SrAu2P4 (space group Fddd), (111) surface | ML-r²SCAN | surface energy: 0.55 J m-2
C20H24N2 (space group P-1, triclinic) | ML-HSE | predicted energy band gap: 3.57 eV
InCd9Te7AsS2 (space group R3m, rhombohedral), arsenic vacancy defect | ML-DD-RSH-CAM (remark: further charges may be stable) | (+1/0) donor level above the valence band: 1.14 eV
(131)-oriented PdSr6P surface (space group C2/m, monoclinic) | ML-r²SCAN | work function Φ: 2.61 eV
Zn4PdIr (space group P4/mmm, tetragonal) | ML-r²SCAN | heat of formation: -0.33 eV atom⁻¹
hexagonal CdS (11-20) with a D019 Ti3Al (10-10) overlayer | ML-r²SCAN+rVV10 (remark: this method failed a lab check) | work per unit area to separate the interface into two free surfaces: 2.28 J m-2
P4/nmm BaHCl(001) on Pna21 BeSiN2(010) | ML-r²SCAN+rVV10 with HSE06 band edges | VBO (BaHCl − BeSiN2): 0.27 eV
Fd-3m Si(100) on R-3m Bi2Se3(0001) | ML-r²SCAN+rVV10 with HSE06 band edges | VBO (Si − Bi2Se3): 0.27 eV
Sm2O3 (samarium sesquioxide) (space group R-3c, rhombohedral), sodium interstitial defect | an ML model of the study of a defect (r²SCAN, against HSE06's band edges) (remark: further charges may be stable) | formation energy of the defect with the Fermi level at mid-gap, under growth conditions that favour it: -0.20 eV
KTaO3/AgNbO3 on BiAl0.75Ga0.25O3(001) | an ML model of a dielectric-dependent hybrid + spin-orbit coupling (remark: this method failed a lab check) | VBO (KTaO3 − AgNbO3): -1.26 eV
(0001)-oriented Al3CuNi2 surface (space group P-3m1, trigonal) | ML-r²SCAN+rVV10 | surface energy: 1.91 J m-2
amorphous Si0.6B0.14Al0.13Ca0.13O1.735 | ML-r²SCAN (remark: a learned potential made the glass) | static relative permittivity: 5.29
Rh(001) on Al2O3(01−12) (corundum structure) | ML-r²SCAN+rVV10 with HSE06 band edges | E_c − E_F at the interface: 4.49 eV
amorphous Ga0.57Ti0.23Ge0.2O1.715 | ML-r²SCAN with HSE06's shift (remark: a learned potential made the glass; this method failed a lab check) | predicted Tauc optical gap: 4.31 eV
CuInO2 (space group R-3m) | ML-r²SCAN | hole effective mass: 2.18 m_0
VBi4Te7 (space group P-3m1, trigonal) | ML-HSE | predicted energy band gap: 1.00 eV